ML-r²SCAN gives Au8Ag2Pd (No. 12) a predicted energy band gap of 0.0 eV.
ML-r²SCAN gives CuNi4Sb12Te4Au3 (P2/m) a ΔH_f of -0.1 eV/atom.
ML-r²SCAN+rVV10 predicts that BaCu2Sn2 (P4/nmm) has a predicted energy band gap of 0.0 eV.
ML-r²SCAN+rVV10 with HSE06 band edges gives cubic TmTl (110) on a cubic CaTe (100) substrate (remark: this method failed a lab check; 4f levels left out) an n-type Schottky barrier height of 0.4 eV.
ML-r²SCAN gives Sn solute in Pd at 750 K a free energy change per solute atom on segregation from the bulk to grain boundaries of -0.2 eV.
ML-r²SCAN+rVV10 gives a two-layer TlSiTe3 slab (remark: this method failed a lab check) a work of adhesion of 0.31 J/m^2.
ML-r²SCAN predicts that Al4GeAs2Se (P-42m) has a hole eff. mass of 0.5 m_0.
ML-r²SCAN+rVV10 gives a-Si26.6Ta2.7Zn2.4Ti2O66.3 (remark: a learned potential made the glass) a Young's modulus of 63 GPa.
ML-HSE06 gives TiGd8H6 (No. 2) a predicted energy band gap of 0.0 eV.
ML-HSE06 predicts that Be4KAs3 (No. 63) has a predicted energy band gap of 1.4 eV.
ML-r²SCAN predicts that a dilute Cu solute in niobium metal (No. 229) has a heat of solution ΔH_sol from the pure element of 0.5 eV.
ML-HSE06+SOC predicts that the ZnxCd1−xS (x = 0.5)/InxGa1−xP (x = 0.3125) heterojunction, pseudomorphic on GaAs(001) (remark: this method failed a lab check) has a conduction band offset (In0.3125Ga0.6875P relative to Zn0.5Cd0.5S) of 0.5 eV.
ML-r²SCAN gives Pd2MnO6 (No. 58) an ion-clamped dielectric constant (r²SCAN) of 15.
ML-r²SCAN predicts that SnSc2O (No. 63) has a B_0 of 96 GPa.
ML-r²SCAN gives Sn2Ag5In3Hf2 (No. 162) a shear modulus of elasticity of 31 GPa.
ML-r²SCAN+rVV10 with HSE06 band edges gives orthorhombic CuTe (001) on an orthorhombic ZnSiN2 (100) substrate (remark: this method failed a lab check) an n-type Schottky barrier height of 2.9 eV.